interface between Nb0.9Ti0.1O2.45 and 4H-SiC / ML-r2SCAN with hybrid band edges (remark: a learned potential made the glass; this method failed a lab check) / electron injection barrier -0.20 eV
interface between Si0.6Hf0.4O2 and GaSb / ML-r2SCAN with hybrid band edges (remark: a learned potential made the glass; this method failed a lab check) / electron injection barrier 3.25 eV
interface between Hf0.9Sr0.1O1.63N0.18 and 4H-SiC / ML-r2SCAN with hybrid band edges (remark: a learned potential made the glass; this method failed a lab check) / electron injection barrier 0.63 eV
interface between Be0.9Er0.1O1.05 and Ge / ML-r2SCAN with hybrid band edges (remark: a learned potential made the glass; this method failed a lab check; 4f levels left out) / electron injection barrier 3.80 eV
interface between GaN and In2AsP / ML-r2SCAN with hybrid band edges (remark: a learned potential made the glass; this method failed a lab check) / electron injection barrier 1.14 eV
interface between Hf0.8Al0.2O1.38N0.35 and GaN / ML-r2SCAN with hybrid band edges (remark: a learned potential made the glass; this method failed a lab check) / electron injection barrier 1.45 eV
interface between Y0.5Zr0.5O1.5N0.17 and 4H-SiC / ML-r2SCAN with hybrid band edges (remark: a learned potential made the glass; this method failed a lab check) / electron injection barrier 0.10 eV
interface between Ta0.9Ga0.1O2.4 and Si / ML-r2SCAN with hybrid band edges (remark: a learned potential made the glass; this method failed a lab check) / electron injection barrier 0.64 eV
interface between MgO and Ga2AsP / ML-r2SCAN with hybrid band edges (remark: a learned potential made the glass; this method failed a lab check) / electron injection barrier 1.14 eV
interface between Sc0.6In0.4O0.91N0.39 and 4H-SiC / ML-r2SCAN with hybrid band edges (remark: a learned potential made the glass; this method failed a lab check) / electron injection barrier -1.19 eV
interface between Nb0.8Hf0.2O2.4 and Si / ML-r2SCAN with hybrid band edges (remark: a learned potential made the glass; this method failed a lab check) / electron injection barrier 0.28 eV
interface between Dy0.6Ga0.4O1.5 and ML WSe2 / ML-r2SCAN with hybrid band edges (remark: a learned potential made the glass; this method failed a lab check; 4f levels left out) / electron injection barrier 1.66 eV
interface between Sn0.8Si0.2O1.2 and SiGe / ML-r2SCAN with hybrid band edges (remark: a learned potential made the glass; this method failed a lab check) / electron injection barrier 0.43 eV
interface between Al0.8Hf0.2O1.6 and ML MoTe2 / ML-r2SCAN with hybrid band edges (remark: a learned potential made the glass; this method failed a lab check) / electron injection barrier 1.69 eV
interface between Al0.8Sm0.2O1.09N0.27 and ML MoS2 / ML-r2SCAN with hybrid band edges (remark: a learned potential made the glass; this method failed a lab check; 4f levels left out) / electron injection barrier 2.48 eV
amorphous Sn0.6Si0.4O2 on 4H-SiC / ML-r2SCAN with hybrid band edges (remark: a learned potential made the glass; this method failed a lab check) / electron injection barrier -0.93 eV
interface between Si0.8Sc0.2O1.9 and GaAs / ML-r2SCAN with hybrid band edges (remark: a learned potential made the glass; this method failed a lab check) / electron injection barrier 3.57 eV
interface between Ta0.6La0.4O2.1 and GaAs / ML-r2SCAN with hybrid band edges (remark: a learned potential made the glass; this method failed a lab check) / electron injection barrier 1.71 eV
interface between Si0.7Ti0.3O2 and InAs / ML-r2SCAN with hybrid band edges (remark: a learned potential made the glass; this method failed a lab check) / electron injection barrier 3.36 eV
interface between Al0.7In0.3O0.91N0.39 and 4H-SiC / ML-r2SCAN with hybrid band edges (remark: a learned potential made the glass; this method failed a lab check) / electron injection barrier -1.08 eV
interface between Ho0.7Nb0.3O1.8 and 4H-SiC / ML-r2SCAN with hybrid band edges (remark: a learned potential made the glass; this method failed a lab check; 4f levels left out) / electron injection barrier -0.14 eV
interface between Bi0.5Si0.5O1.07N0.46 and GaN / ML-r2SCAN with hybrid band edges (remark: a learned potential made the glass; this method failed a lab check) / electron injection barrier 0.85 eV
interface between Nd0.9Er0.1O1.5 and 4H-SiC / ML-r2SCAN with hybrid band edges (remark: a learned potential made the glass; this method failed a lab check; 4f levels left out) / electron injection barrier -0.29 eV
amorphous La0.5Tb0.5O1.09N0.27 on Ge7Sn / ML-r2SCAN with hybrid band edges (remark: a learned potential made the glass; this method failed a lab check; 4f levels left out) / electron injection barrier 2.26 eV